Within ML-r2SCAN+rVV10, Cu(001)/ZnAl<sub>2</sub>O<sub>4</sub>(001) (remark: this method failed a lab check) is found to have a work of separation (WoS) of 0.96 J/m^2.
Cl dissolved in Ta at 400 K was studied in ML-r²SCAN, where its segregation free energy at grain boundaries (ΔF<sub>seg</sub>) equals -1.91 eV.
Within ML-r2SCAN with hybrid band edges, the a-Hf<sub>0.7</sub>Nb<sub>0.3</sub>O<sub>1.84</sub>N<sub>0.2</sub>/4H-SiC insulator-semiconductor interface (remark: a learned potential made the glass; this method failed a lab check) is found to have a conduction-edge offset (barrier for electrons) of -0.07 eV.
Within ML-HSE06 with spin-orbit coupling where it matters, over all directions, CuTiMg<sub>5</sub>Sr<sub>2</sub>S<sub>9</sub> (space group No. 1) is found to have a conduction-band effective mass of 3.2 mₑ.
amorphous B37Ba37Si26 oxide was studied in ML-r²SCAN (remark: a learned potential made the glass), where its DC dielectric constant equals 8.9.
The (101) face of TaAg<sub>2</sub>RbSe<sub>4</sub> (space group No. 23) was studied in ML-r2SCAN+rVV10, where its surface energy σ equals 0.29 J/m^2.
V4P2O15 (space group P42/mbc) was studied in ML-r2SCAN+U, where its static dielectric constant equals 13.1.
Within ML-r²SCAN, melt-quenched amorphous TiSiO<sub>x</sub> (Ti:Si = 65:35) (remark: a learned potential made the glass) is found to have an E<sub>form</sub> of -2.92 eV/atom.
Indium-site platinum in In<sub>5</sub>AgS<sub>8</sub> (space group No. 216) was studied in ML-r2SCAN with HSE06 band edges (remark: further charges may be stable), where its (0/+) level relative to the valence band maximum equals 0.79 eV.
the ZrB<sub>12</sub>–GaN(000-1) interface was studied in ML-r2SCAN with HSE06 band edges (remark: this method failed a lab check), where its n-SBH equals -0.07 eV.
Within ML-HSE06, oxygen-site fluorine in zirconium(IV) silicate (ZrSiO<sub>4</sub>) (space group No. 88) (remark: further charges may be stable) is found to have a (0/+) level relative to the valence band maximum of 4.97 eV.
Hydrogen at an interstitial site in NbGaBa<sub>2</sub>O<sub>6</sub> (space group No. 225) was studied in ML-r2SCAN with HSE06 band edges (remark: further charges may be stable), where its (0/+) level relative to the valence band maximum equals 3.98 eV.
Sn<sub>4</sub>Hf<sub>2</sub>Sr<sub>3</sub>O<sub>15</sub> (space group No. 15) was studied in ML-G0W0 with spin-orbit coupling, where its predicted energy gap equals 5.11 eV.
The (101) face of PuLaO<sub>4</sub> (space group No. 14) was studied in ML-r²SCAN, where its IP equals 5.34 eV.
A dilute substitutional germanium dopant in carbon (C) (space group No. 194) was studied in ML-r2SCAN+rVV10, where its E<sub>sol</sub> relative to the pure solute element equals 3.89 eV.
Within ML-r²SCAN, a neutral Cu vacancy in Ba2Cu3VS6 (space group C2/c) (Cu-rich) is found to have an energy of formation of 0.79 eV.